Values estimated by a neural network for known or invented materials (not simulated directly)

Formula & Space group & Method & Shear modulus [GPa] \\
\hline
C11H10Ni2 & #2 & ML-r2SCAN+rVV10 & 7.8 \\
Li3V4CuAs4 & P63/mmc & ML-r2SCAN+rVV10 & 54 \\